Surrogate-model predictions for real and hypothetical materials (not calculations):

In–Ge–S glass (62 at.% In, 25 at.% Ge and 13 at.% S) by ML-r2SCAN+rVV10 (remark: a learned potential made the glass) → Young modulus 46 GPa
amorphous Al17Te53Se30 by ML-r2SCAN+rVV10 (remark: a learned potential made the glass) → Young modulus 21 GPa
Hf0.63La0.26Nb0.11Ox glass by ML-r2SCAN+rVV10 (remark: a learned potential made the glass) → Young modulus 117 GPa
B-Si-O-N glass (cation ratio B:Si = 69:31, N/(N+O) = 0.22) by ML-r2SCAN+rVV10 (remark: a learned potential made the glass) → Young modulus 55 GPa
amorphous Nb74Ge16Sr10 oxide by ML-r2SCAN+rVV10 (remark: a learned potential made the glass) → Young modulus 63 GPa
Ca–N–H glass (74 at.% Ca, 9 at.% N and 17 at.% H, mass density 2.346 g cm⁻³) by ML-r2SCAN+rVV10 (remark: a learned potential made the glass) → Young modulus 34 GPa
Ti0.59Nb0.14Ge0.14Sr0.13Ox glass by ML-r2SCAN+rVV10 (remark: a learned potential made the glass) → Young modulus 94 GPa
Hf0.54Al0.29Si0.17Ox glass by ML-r2SCAN+rVV10 (remark: a learned potential made the glass) → Young modulus 134 GPa
Zr–Ta–Si glass (42 at.% Zr, 26 at.% Ta and 32 at.% Si) by ML-r2SCAN+rVV10 (remark: a learned potential made the glass) → Young modulus 147 GPa
Zr-Mg-O-N glass (cation ratio Zr:Mg = 76:24, N/(N+O) = 0.24) by ML-r2SCAN+rVV10 (remark: a learned potential made the glass) → Young modulus 141 GPa
Al-Si-B-O-N glass (cation ratio Al:Si:B = 60:30:10, N/(N+O) = 0.05) by ML-r2SCAN+rVV10 (remark: a learned potential made the glass) → Young modulus 113 GPa
Sb–Te–Se glass (5 at.% Sb, 57 at.% Te and 38 at.% Se) by ML-r2SCAN+rVV10 (remark: a learned potential made the glass) → Young modulus 18 GPa
amorphous As32Ge26Nb42 by ML-r2SCAN+rVV10 (remark: a learned potential made the glass) → Young modulus 101 GPa
Hf–Si–S glass (54 at.% Hf, 12 at.% Si and 34 at.% S) by ML-r2SCAN+rVV10 (remark: a learned potential made the glass) → Young modulus 123 GPa
amorphous Hf36Al27Ta20Zr17 oxide by ML-r2SCAN+rVV10 (remark: a learned potential made the glass) → Young modulus 136 GPa
As–Sb–Se glass (6 at.% As, 31 at.% Sb and 63 at.% Se) by ML-r2SCAN+rVV10 (remark: a learned potential made the glass) → Young modulus 19 GPa